Surrogate-model predictions (not first-principles results)

With ML-r²SCAN, we obtain for Mg3Ni2Ga (Fd-3m) a reflectivity at the dip of 55.1 %.
With ML-r²SCAN, we obtain for Sr5La5Zn2Co2Ru2 (I4/mcm) a reflectivity at the dip of 49.6 %.
Calculations on Sc5RuAg4 (P4/mmm) with ML-r²SCAN yield a reflectivity at the dip of 36.0 %.
With ML-r2SCAN+rVV10, we obtain for Sr2InBi4 (P4/mbm) a reflectivity at the dip of 48.9 %.
Calculations on GdIr3Ge2 (P6/mmm) with ML-r²SCAN yield a reflectivity at the dip of 44.3 %.
With ML-r²SCAN, we obtain for Ba3Mg4Sn8Rh4Au (I-4m2) a reflectivity at the dip of 40.7 %.
With ML-r²SCAN, we obtain for Mg4PtAu (R-3m) a reflectivity at the dip of 67.3 %.
Calculations on Zr4Sc2Ta2Ni21 (P-3m1) with ML-r²SCAN yield a reflectivity at the dip of 58.2 %.
With ML-r²SCAN, we obtain for ScPt3Al2 (P63/mmc) a reflectivity at the dip of 38.3 %.
With ML-r²SCAN, we obtain for Y3Mg3Ni2Zn (P-62m) a reflectivity at the dip of 57.7 %.
Calculations on Ti3C2N (Immm) with ML-r²SCAN yield a reflectivity at the dip of 33.6 %.
Calculations on CaHf16Ti7Bi8 (P4/mmm) with ML-r²SCAN yield a reflectivity at the dip of 44.3 %.
With ML-r²SCAN, we obtain for LiMg5B12 (P6/mmm) a reflectivity at the dip of 23.7 %.
With ML-r²SCAN, we obtain for HfSeBN (P4/nmm) a reflectivity at the dip of 23.0 %.
With ML-r²SCAN, we obtain for YRh6Au6 (I4/mmm) a reflectivity at the dip of 55.0 %.
With ML-r²SCAN, we obtain for CuGeP2 (I-42d) a reflectivity at the dip of 14.7 %.
With ML-r²SCAN, we obtain for MoSi4 (Im-3m) a reflectivity at the dip of 40.1 %.
Calculations on La4CoTe2 (I4/mmm) with ML-r2SCAN+rVV10 yield a reflectivity at the dip of 32.8 %.
Calculations on Y2AgIn (P4/mmm) with ML-r²SCAN yield a reflectivity at the dip of 45.3 %.
With ML-r²SCAN, we obtain for Hf5W3O (P63/mcm) a reflectivity at the dip of 49.5 %.
With ML-r²SCAN, we obtain for La2Ni4GaAs3 (P-4m2) a reflectivity at the dip of 39.3 %.
Calculations on Zr4Al3Ge6Pt2 (Cmmm) with ML-r²SCAN yield a reflectivity at the dip of 50.7 %.
With ML-r²SCAN, we obtain for CuNbSn5 (P4/mmm) a reflectivity at the dip of 59.6 %.
With ML-r2SCAN+rVV10, we obtain for Y6SbTe3O2 (C2/m) a reflectivity at the dip of 24.7 %.
With ML-r²SCAN, we obtain for TiTa3Hf4 (P4/mmm) a reflectivity at the dip of 37.5 %.
Calculations on Ta2Cr4Zn3C3 (C2/c) with ML-r²SCAN yield a reflectivity at the dip of 46.2 %.
Calculations on PbZrPd2 (P4/mmm) with ML-r²SCAN yield a reflectivity at the dip of 42.9 %.
Calculations on CaHfPd4Al2 (P-6m2) with ML-r²SCAN yield a reflectivity at the dip of 36.2 %.
Calculations on Ba2PdGe (P21/m) with ML-r²SCAN yield a reflectivity at the dip of 36.7 %.
With ML-r²SCAN, we obtain for Y2ZrPt4Ge3 (P-4m2) a reflectivity at the dip of 40.2 %.
With ML-r²SCAN, we obtain for ZrRuMn (Cmcm) a reflectivity at the dip of 52.8 %.
Calculations on Sr2P3 (R-3m) with ML-r²SCAN yield a reflectivity at the dip of 22.6 %.